Estimates for ideal, clean interfaces

{"formula": "TiC(110) with a Cd(0001) overlayer", "xc": "ML-r2SCAN+rVV10", "remark": "this method has passed no lab check, and failed one on pairs that react", "work of separation W_sep [J m⁻²]": 2.13}
{"formula": "SiC(111)B (F-43m)/rhombohedral MoS2(0001) interface", "xc": "ML-r2SCAN+rVV10", "work of separation W_sep [J m⁻²]": 0.62}
{"formula": "Ta(111)/SrNbO3(010) interface", "xc": "ML-r2SCAN+rVV10", "work of separation W_sep [J m⁻²]": 3.37}
{"formula": "LaRh2(100)/TaRu(110) interface", "xc": "ML-r2SCAN+rVV10", "work of separation W_sep [J m⁻²]": 4.21}
{"formula": "Pm-3m Ca3BiN(100) on Pmc21 ScAlN2(010) [wurtzite (10-10)]", "xc": "ML-r2SCAN+rVV10", "work of separation W_sep [J m⁻²]": 1.76}
{"formula": "Cu(100)/Zn2PN3(100) interface", "xc": "ML-r2SCAN+rVV10", "remark": "this method failed a lab check: work of separation", "work of separation W_sep [J m⁻²]": 1.63}
{"formula": "HfN(001) with a TiAl(101) overlayer", "xc": "ML-r2SCAN+rVV10", "remark": "this method has passed no lab check, and failed one on pairs that react", "work of separation W_sep [J m⁻²]": 2.56}
{"formula": "B13C2(0001)/NbRh3(110) interface", "xc": "ML-r2SCAN+rVV10", "work of separation W_sep [J m⁻²]": 4.35}